Estimated by a model fitted to DFT

monoclinic ZrO2 (space group P2_1/c), nitrogen–rhenium complex (NO–ReZr)
functional: ML-predicted HSE06
E_bind (isolated defects minus complex) for (N_O–Re_Zr) (q = +1) formed from N_O (q = -1) + Re_Zr (q = +2): 1.18 eV

3C-SiC, aluminum–aluminum complex (AlSi–AlSi)
functional: ML-HSE06
remark: shallow levels aren't counted
(0/-) acceptor level above the valence band: 0.28 eV

Ge, carbon–antimony complex (CGe–SbGe)
functional: ML-HSE06
E_bind (isolated defects minus complex) for n-type limit, E_F = E_c: 0.13 eV

wurtzite BeO (space group P6_3mc), diffusion of interstitial sulfur, 2- charge state
functional: estimated HSE06
migration barrier: 1.24 eV

ZnO, beryllium–carbon complex (BeZn–CO)
functional: estimated HSE06
remark: shallow levels aren't counted
(5+/4+) transition level above the valence band: 0.06 eV

Cu2O (space group Pn-3m), F on O's site next to interstitial N
functional: estimated HSE06
E_bind (isolated defects minus complex) for (F_O–N_i) (q = -1) formed from F_O (q = -1) + N_i (q = 0): 0.84 eV

m-HfO2, calcium–cobalt complex (Ca_Hf–Co_i)
functional: surrogate HSE06
E_bind (isolated defects minus complex) for (Ca_Hf–Co_i) (q = -2) formed from Ca_Hf (q = -2) + Co_i (q = 0): 0.43 eV

rutile SnO2 (space group P4_2/mnm), vacancy-mediated arsenic diffusion on the oxygen sublattice, 1+ charge state
functional: estimated r²SCAN
migration barrier: 2.54 eV

MgO, chromium–hydrogen complex (Cr_i–H_i)
functional: ML-HSE06
remark: shallow levels aren't counted
(3+/2+) triple donor level above the valence band: 2.63 eV

β-Si3N4 (space group P6_3/m), diffusion of interstitial selenium, 2+ charge state
functional: ML-predicted r²SCAN
migration barrier: 0.33 eV

low quartz (SiO2), carbon–calcium complex (CO–CaSi)
functional: ML-predicted HSE06
E_bind (isolated defects minus complex) for (C_O–Ca_Si) (q = -1) formed from C_O (q = 0) + Ca_Si (q = -1): 2.65 eV

monoclinic Ga2O3, fluorine atom occupying an oxygen lattice site adjacent to vanadium at an interstitial site
functional: estimated HSE06
E_bind (isolated defects minus complex) for Fermi level at the host's own trapped hole's level: -1.07 eV

zircon-type HfSiO4, beryllium–nickel complex (Be_Hf–Ni_i)
functional: ML-predicted HSE06
remark: shallow levels aren't counted
(2+/+) double donor level above the valence band: 0.45 eV

GaN, potassium–niobium complex (KGa–NbGa)
functional: surrogate HSE06
E_bind (isolated defects minus complex) for (K_Ga–Nb_Ga) (q = 0) formed from K_Ga (q = -2) + Nb_Ga (q = +2): 2.09 eV

InGaZnO4 (space group P2/m), titanium–vacancy complex (TiZn–VGa), alloy in an ordered configuration
functional: ML-estimated HSE06
E_bind (isolated defects minus complex) for (Ti_Zn–V_Ga) (q = -1) formed from Ti_Zn (q = +2) + V_Ga (q = -3): 2.42 eV

ceria (CeO2), aluminum–oxygen complex (Al_Ce–O_i)
functional: ML-HSE06
remark: shallow levels aren't counted
(-/3-) transition level above the valence band: 2.48 eV

ordered Hf0.5Zr0.5O2 (space group Pc), phosphorus–hydrogen complex (P_Hf–H_i), alloy in an ordered configuration
functional: ML-estimated HSE06
remark: shallow levels aren't counted
(0/-) acceptor level above the valence band: 4.94 eV

AlN, arsenic–nitrogen complex (As_N–N_i)
functional: estimated HSE06
E_bind (isolated defects minus complex) for (As_N–N_i) (q = -1) formed from As_N (q = 0) + N_i (q = -1): 0.32 eV

bixbyite Y2O3 (space group Ia-3), diffusion of interstitial boron, 1+ charge state
functional: estimated HSE06
migration barrier: 1.41 eV

rocksalt ZrN (space group Fm-3m), vacancy-mediated indium diffusion on the zirconium sublattice
functional: ML-estimated r²SCAN
migration barrier: 3.89 eV

TiO2 (space group I41/amd), Se migration by the vacancy mechanism, anatase, on O's site, paired with a vacancy of O, charge +2
functional: ML-estimated r²SCAN
migration barrier: 2.19 eV

alpha-Al2O3, silver–lithium complex (AgAl–LiAl)
functional: surrogate HSE06
E_bind (isolated defects minus complex) for neutral pair from neutral constituents: 1.07 eV

Si, substitutional sulfur impurity adjacent to vanadium at an interstitial site
functional: surrogate HSE06
E_bind (isolated defects minus complex) for (S_Si–vanadium_i) (q = +1) formed from S_Si (q = 0) + vanadium_i (q = +1): 1.6 eV

hexagonal La2O3 (space group P-3m1), Ge on La's site next to interstitial Co
functional: ML-predicted HSE06
E_bind (isolated defects minus complex) for E_F = E_v + E_g/2: 0.62 eV